Ta-Pd compound TaPd2 [Immm], neutral V_Ta, under tantalum-rich conditions
functional: ML-r²SCAN
formation energy: 2.86 eV

AcCN2Br [P1]
functional: ML-r2SCANh
estimated band gap: 4.70 eV

Nb5Ge3/AlN (10-10) Schottky contact
functional: ML-r²SCAN
interface energy: 2.57 J/m²

GaP0.125As0.875–ZnSe heterointerface, pseudomorphic on Ge(110)
functional: ML-HSE06 with spin–orbit coupling
remark: this method failed a lab check
hole barrier from the first layer into the second: 0.92 eV

Sr2Ca4H12Pd3 [Pm]
functional: ML-r²SCAN
remark: without LO-TO splitting
highest zone-center phonon: 1619 cm⁻¹

amorphous Pt84Ga9Bi7 oxide
functional: ML-r2SCAN+rVV10
remark: a learned potential made the glass
density: 7.85 g/cm³

NbMoIr2Se8 [Pmn21]
functional: ML-r²SCAN
remark: without LO-TO splitting
highest zone-center phonon: 301 cm⁻¹

Al0.375Ga0.625P0.5Sb0.5/In0.6875Al0.3125P on GaAs(110)
functional: ML-HSE06 with spin–orbit coupling
remark: this method failed a lab check
hole barrier from the first layer into the second: 0.77 eV